{"compound": "CaLa4Pd4", "space_group": "I4/m", "method": "ML-r2SCAN", "bulk modulus of elasticity [GPa]": 45}
{"compound": "amorphous Zr0.69Ca0.31", "method": "ML-r2SCAN", "remark": "a learned potential made the glass", "mean coordination number ⟨r⟩": 12.2}
{"compound": "Li2Cu5Si4O14", "space_group": "P-1", "method": "ML-r2SCAN", "Young's modulus [GPa]": 111}
{"compound": "bismuth cobaltite (BiCoO3)", "space_group": "Pcca", "system": "(100)-oriented surface, from the bulk band edges", "method": "ML-r2SCAN", "EA [eV]": 3.84}
{"compound": "CaAg2Zn4", "space_group": "I4/mmm", "method": "ML-r2SCAN", "ε_2 at 0.75 eV excluding the intraband (Drude) term": 50.1}
{"compound": "BiB2C6", "space_group": "P6/mmm", "method": "ML-r2SCAN", "net magnetic moment μ [Bohr magnetons per atom]": 0.000}
{"compound": "Rb2OsBr6", "space_group": "I4/mmm", "method": "ML-r²SCAN+rVV10", "predicted min. direct gap [eV]": 0.39}
{"compound": "Ca2PtCdN", "space_group": "I4mm", "method": "ML-r2SCAN", "C12 [GPa]": 43}
{"compound": "SrLiV3O10", "space_group": "P2_1/m", "method": "ML-DD-r²SCANH with spin-orbit coupling", "energy by which the lowest direct gap exceeds the band gap with the DD-r2SCANH functional [eV]": 0.030}
{"compound": "Sc3Ag2IrPt10Rh2", "space_group": "P-3m1", "method": "ML-r2SCAN", "ε_2 at 1 eV excluding the intraband (Drude) term": 50.7}
{"compound": "ScZrAuZn", "space_group": "P4mm", "method": "ML-r2SCAN", "ε_2 at 2 eV excluding the intraband (Drude) term": 16.8}
{"compound": "La8Sb4PS3", "space_group": "R-3m", "method": "ML-r2SCAN", "D_calc [g/cm^3]": 5.86}
{"compound": "C5H9O2N", "space_group": "P2_1/c", "method": "ML-r²SCAN+rVV10", "θ_D [K]": 387}
{"compound": "ZrU21Ta7Nb28Pd5", "space_group": "P1", "method": "ML-r2SCAN", "θ_D [K]": 245}
{"compound": "YMo2Si2O", "space_group": "P4/mmm", "method": "ML-PBEsol", "lowest energy among non-FM spin configurations, referenced to FM [meV per magnetic atom]": 0}
{"compound": "NaCl-type holmium nitride", "method": "ML-r2SCAN", "birefringence Δn": 0.000}
{"compound": "CsB3O5P4H", "space_group": "P-1", "method": "ML-r2SCAN", "maximum ω_LO(Γ) [cm^-1]": 2455}
{"compound": "MnGa4As4Se", "space_group": "R3m", "method": "ML-HSE06", "D_calc [g/cm^3]": 5.06}
{"compound": "RbGdZnSe3", "space_group": "Cmcm", "method": "ML-r²SCAN+rVV10", "maximum ω_LO(Γ) [cm^-1]": 240}
{"compound": "ScHfPZn", "space_group": "F-43m", "method": "ML-r2SCAN", "reflectivity (633 nm) [%]": 47.9}
{"compound": "La2Pt4GaSb3", "space_group": "P-4m2", "method": "ML-r2SCAN", "imaginary permittivity ε″ at 633 nm": 16.0}
{"compound": "Ni6Al2S7", "space_group": "P3_221", "method": "ML-r2SCAN", "saturation magnetisation μ_0M_s [T]": 0.013}
{"compound": "amorphous In0.67Sn0.2W0.13O1.8", "method": "ML-r²SCAN+rVV10", "remark": "a learned potential made the glass", "mean bond length [angstrom]": 2.103}
{"compound": "Y3Mg3CAuZn", "space_group": "P-6", "method": "ML-r2SCAN", "atomization energy per atom with SOC [eV atom⁻¹]": 3.74}